Estimated by a model fitted to DFT

formula & case & theory & remark & result \\
\hline
aluminium nitride & (V_N + Cl_N) complex & ML-estimated HSE06 & shallow levels aren't counted & (2+/+) double donor level above the valence band 3.53 eV \\
gallium monophosphide & (Zn_Ga + Sr_Ga) complex & ML-HSE06 & shallow levels aren't counted & (-/2-) double acceptor level above the valence band 0.73 eV \\